Machine-learning estimates, not calculations

monoclinic HfO2, complex of S substituting for O and interstitial C at nearest-neighbour separation
functional: ML-HSE06
fixed-charge binding energy (q = -3): 0.69 eV